Q: What does ML-r2SCAN+rVV10 give for a film of V (110) on VB (101) (CrB structure) (remark: this method failed a lab check)?
A: The ideal work of separation is 5.43 J/m².

Task: estimate the ML-r2SCAN result for the La–Cu antisite pair in Cu5 La1 in P6/mmm, hexagonal (charge: 0).
Answer: E$_f$ (close antisite pair) 3.15 eV

Q: What does ML-r2SCAN give for LaPtAl11 in C2/m?
A: The modulus of rigidity (G) is 39.5 GPa.

Q: What does ML-r2SCAN give for Pd on amorphous HfO2 (remark: a learned potential made the glass; this method failed a lab check)?
A: The gate electrode EWF is 4.96 eV.

Task: estimate the ML-r2SCAN+rVV10 with HSE06 band edges result for hexagonal ScB$_2$ (10$\bar{1}$1) on top of tetragonal CaHCl (001) (remark: this method failed a lab check).
Answer: n-type SBH 1.28 eV

Q: What does ML-r2SCAN give for the (001) surface of F1 La1 O1 in P4/nmm, tetragonal (from the bulk band edges)?
A: The valence band maximum below the vacuum level is 6.79 eV.

Q: What does an ML model of the study of a defect (r2SCAN, against HSE06's band edges) give for a substitutional Sc impurity at the B site in B4 C1 in Cm, monoclinic (remark: further charges may be stable)?
A: The E$_f$(defect) at E$_F$ = (E$_V$ + E$_C$)/2 for the most favorable chemical potentials is 4.19 eV.

Task: estimate the ML-r2SCAN result for the (001) surface of Y2ThGe2Te in Pmmn.
Answer: surface formation energy 0.42 J/m²